cubic BaSrCaTi2O7 (Fm-3, #202)
functional: ML-HSE06
estimated band-gap energy: 3.44 eV

Sr2Pb (Fm-3m)
functional: ML-HSE06
estimated band-gap energy: 0.54 eV

tetragonal ZnGa2SiSnS6 (P42/m, #84)
functional: ML-GW (G₀W₀@HSE06)
estimated band-gap energy: 3.34 eV

monoclinic Rh2UO4Cl2 (C2/m, #12)
functional: ML-HSE06
estimated band-gap energy: 2.23 eV

Rb2SnF6 (Fm-3m)
functional: ML-HSE06
estimated band-gap energy: 8.00 eV

orthorhombic Li2CaI4 (Cmmm, #65)
functional: ML-HSE06
estimated band-gap energy: 4.79 eV

triclinic C17H38Ag4O3 (P1, #1)
functional: ML-HSE06
estimated band-gap energy: 4.40 eV

monoclinic Ti2FeSi2 (C2/m, #12)
functional: ML-HSE06
estimated band-gap energy: 0.00 eV

BiIr7 (R3)
functional: ML-HSE06
estimated band-gap energy: 0.00 eV

monoclinic C12H10HgO2 (P21/c, #14)
functional: ML-HSE06
estimated band-gap energy: 3.60 eV

monoclinic CsPaS3 (P21, #4)
functional: ML-HSE06
estimated band-gap energy: 2.44 eV

triclinic Pb2Sc4HfO12 (P1, #1)
functional: ML-HSE06
estimated band-gap energy: 3.38 eV